# Estimates from a network trained on simulations for known or invented materials (not simulated directly)

ML-r²SCAN+rVV10 with HSE06 band edges run on monolayer BiOI on NiTe2 (remark: this method failed a lab check) finished: n-type Schottky barrier = -0.15 eV
ML-r²SCAN+rVV10 with HSE06 band edges run on W(110)/GeSe monolayer (remark: this method failed a lab check) finished: n-type Schottky barrier = 0.96 eV
ML-r²SCAN+rVV10 with HSE06 band edges run on TaC(100)/MoSe2 monolayer (remark: this method failed a lab check) finished: n-type Schottky barrier = 0.30 eV
ML-r²SCAN+rVV10 with HSE06 band edges run on 1T-TaSe2/GaTe monolayer (remark: this method failed a lab check) finished: n-type Schottky barrier = 1.27 eV
ML-r²SCAN+rVV10 with HSE06 band edges run on Sc(0001)/WS2 monolayer (remark: this method failed a lab check) finished: n-type Schottky barrier = 0.62 eV
ML-r²SCAN+rVV10 with HSE06 band edges run on Pd(100)/WSSe monolayer (S side down) (remark: this method failed a lab check) finished: n-type Schottky barrier = 0.91 eV
ML-r²SCAN+rVV10 with HSE06 band edges run on Bi(01-12)/GaS monolayer (remark: this method failed a lab check) finished: n-type Schottky barrier = 0.62 eV
ML-r²SCAN+rVV10 with HSE06 band edges run on monolayer GaS on CoSi2(110) (remark: this method failed a lab check) finished: n-type Schottky barrier = 0.76 eV
ML-r²SCAN+rVV10 with HSE06 band edges run on NbS2/MoSe2 monolayer (remark: this method failed a lab check) finished: n-type Schottky barrier = 1.76 eV
ML-r²SCAN+rVV10 with HSE06 band edges run on PdTe2/InSe monolayer (remark: this method failed a lab check) finished: n-type Schottky barrier = 0.66 eV
ML-r²SCAN+rVV10 with HSE06 band edges run on monolayer GeSe on RhTe2 (remark: this method failed a lab check) finished: n-type Schottky barrier = 1.54 eV
ML-r²SCAN+rVV10 with HSE06 band edges run on Ca2N/WS2 monolayer (remark: this method failed a lab check) finished: n-type Schottky barrier = 0.42 eV
ML-r²SCAN+rVV10 with HSE06 band edges run on W(100)/SnO monolayer (remark: this method failed a lab check) finished: n-type Schottky barrier = 2.01 eV
ML-r²SCAN+rVV10 with HSE06 band edges run on Cu(110)/SnSe2 monolayer (remark: this method failed a lab check) finished: n-type Schottky barrier = 0.22 eV
ML-r²SCAN+rVV10 with HSE06 band edges run on Sb(0001)/MoS2 monolayer (remark: this method failed a lab check) finished: n-type Schottky barrier = 0.21 eV
ML-r²SCAN+rVV10 with HSE06 band edges run on Pd(110)/SnSe monolayer (remark: this method failed a lab check) finished: n-type Schottky barrier = 0.75 eV
ML-r²SCAN+rVV10 with HSE06 band edges run on NiSi2(111)/h-BN monolayer (remark: this method failed a lab check) finished: n-type Schottky barrier = 3.20 eV
ML-r²SCAN+rVV10 with HSE06 band edges run on monolayer GaS on VTe2 (remark: this method failed a lab check) finished: n-type Schottky barrier = 1.23 eV
ML-r²SCAN+rVV10 with HSE06 band edges run on monolayer antimonene on Re(0001) (remark: this method failed a lab check) finished: n-type Schottky barrier = 0.76 eV
ML-r²SCAN+rVV10 with HSE06 band edges run on In(001)/PdSe2 monolayer (remark: this method failed a lab check) finished: n-type Schottky barrier = 0.65 eV
ML-r²SCAN+rVV10 with HSE06 band edges run on NiSi2(110)/α-In2Se3 monolayer (octahedral In down) (remark: this method failed a lab check) finished: n-type Schottky barrier = -0.37 eV
ML-r²SCAN+rVV10 with HSE06 band edges run on Rh(111)/SnO monolayer (remark: this method failed a lab check) finished: n-type Schottky barrier = 1.81 eV
ML-r²SCAN+rVV10 with HSE06 band edges run on PdBi2/PtTe2 monolayer (remark: this method failed a lab check) finished: n-type Schottky barrier = 0.54 eV
ML-r²SCAN+rVV10 with HSE06 band edges run on TaN(110)/ZrNCl monolayer (remark: this method failed a lab check) finished: n-type Schottky barrier = -0.21 eV